| formula | space group | system | method | surface energy [J/m²] |
|---|---|---|---|---|
| CsSn4S8 | R-3m | (01-15) surface | ML-r²SCAN+rVV10 | 0.22 |